Learned estimates of DFT results for possibly hypothetical materials (not first-principles results).

Formula & Symmetry & Case & Theory & Remark & Result \\
\hline
amorphous Ge58Sb11S17Se14 & - & - & ML-r2SCAN+rVV10 & a learned potential made the glass & formation energy E_f -0.01 eV per atom \\
Tl2HgSiS4 & I-42m & - & ML-r2SCAN+rVV10 & - & effective mass (holes) 0.73 m_e \\
TiN(001) bonded to B-terminated VB2(0001) & - & - & ML-r2SCAN+rVV10 & this method failed a lab check & ideal work of separation 2.42 J/m^2 \\
KLiNb2O4 & P6_3/mmc & - & ML-G0W0 with spin-orbit coupling & - & predicted electronic band gap 2.31 eV \\
Th5Mn2Fe2Co2Pd8 & Cmmm & - & ML-r2SCAN & - & intrinsic resistivity at 300 K 43.4 micro-ohm cm \\
sodium aluminum hexafluoride (11-20) surface & R-3 & - & ML-r2SCAN & - & VBM depth below vacuum 7.61 eV \\
ordered Mg0.8Zn0.2Te & I-4 & neutral Te-site vacancy (VTe), Te-rich limit & ML-r2SCAN & - & E_f 3.74 eV \\
GaAs0.3125Sb0.6875/ZnSe0.625Te0.375 on InP(001) & - & - & ML-HSE06+SOC & this method failed a lab check & barrier height for electrons going from GaAs0.3125Sb0.6875 to ZnSe0.625Te0.375 0.18 eV \\
Rb2Bi4P2PbO13 & P-1 & - & ML-r2SCAN & - & predicted electronic band gap 3.46 eV \\
Na3InO3 & P4_2/nmc & - & ML-r2SCAN & - & electronic contribution to the dielectric constant 3.05 \\
Mo2Pt & P2_1/m & - & ML-PBEsol & - & shear modulus 112 GPa \\
ordered Hg0.75Zn0.25S & P-43m & Fe dopant on a Zn site (FeZn) & ML-r2SCAN+rVV10 with HSE06 band edges & further charges may be stable & (1+/0) level relative to the valence band maximum 0.79 eV \\
La2CuBIr4 & P63/mmc & - & ML-r2SCAN & - & ΔH_f -0.66 eV per atom \\
AlGaN2(0001)–V3Pt interface & - & - & ML-r2SCAN with HSE06 band edges & this method failed a lab check & Schottky barrier height for electrons 0.91 eV \\
a-Si14.9Zr12.1Y7.6O65.4 & - & - & ML-r2SCAN+rVV10 & a learned potential made the glass & elastic modulus (E) 98 GPa \\
Pr24Mg7Pt (102) surface & P4/mmm & - & an ML model of the study of adsorption in HSE06+D4 (starting from r2SCAN's structures) & - & S adsorption energy (HSE06+D4) -3.87 eV \\
YTaIr2Sb2 (001) surface & Pmm2 & - & ML-r2SCAN & - & surface energy 1.64 J/m^2 \\
FeGaSi & P-6m2 & - & ML-r2SCAN & - & shear modulus 74 GPa \\
Y3ZnGaCo3Sn8 & F-43m & - & ML-r2SCAN & - & bulk elastic modulus 81 GPa \\
Sc2V9Sn2PbS3 & Cmmm & - & ML-r2SCAN & - & unscreened plasma frequency 1.94 eV \\
Sc(0001) bonded to La2O3(0001) & - & - & ML-r2SCAN+rVV10 & this method failed a lab check & ideal work of separation 1.70 J/m^2 \\
tetragonal CuAu(001)/half-Heusler NbFeSb(110) interface, fit 2 & - & - & ML-r2SCAN+rVV10 with HSE06 band edges & this method failed a lab check & Schottky barrier height for electrons 0.60 eV \\
amorphous Ta0.8Nd0.2O2.3 on Ge & - & - & ML-r2SCAN with hybrid band edges & a learned potential made the glass; this method failed a lab check; 4f levels left out & conduction-band offset ΔE_c (Ta0.8Nd0.2O2.3 relative to Ge) 1.92 eV \\
MgCl2(H2O)2 (2L) & - & - & ML-r2SCAN+rVV10 & this method failed a lab check & W_sep 0.414 J/m^2 \\
Tb2MoPd3 (0001) surface & R-3m & - & ML-r2SCAN & - & surface energy 1.56 J/m^2 \\
LaZnIr2Sn2 & P-3m1 & - & ML-PBEsol & - & predicted electronic band gap 0.00 eV \\
C2H5KN3O4PS & P-1 & - & ML-r2SCAN+rVV10 & - & effective mass (holes) 13.2 m_e \\
Ba6Sr6Sn3Se7S11 & P1 & - & ML-r2SCAN+rVV10 & without LO-TO splitting & highest phonon wavenumber at q = 0 (without LO–TO splitting) 347 cm^-1 \\
magnesium monosulfide & F-43m & As dopant on a S site (AsS), defect formation energy minimized over growth conditions & ML-r2SCAN with HSE06 band edges & further charges may be stable & E_form (E_F at midgap) 1.58 eV \\
NaCo3Ge4 & R-3m & - & ML-r2SCAN & - & ħω_p (r²SCAN) 3.57 eV \\
SrAl2Se4 & Cccm & - & ML-r2SCAN+rVV10 & - & ΔH_f -1.49 eV per atom \\
KNbO3/Ba0.5Sr0.5Zr0.25Ti0.75O3 heterojunction, strained to CaHfO3 (001) & - & - & an ML model of a dielectric-dependent hybrid+SOC & this method failed a lab check & barrier height for electrons going from KNbO3 to Ba0.5Sr0.5Zr0.25Ti0.75O3 0.58 eV \\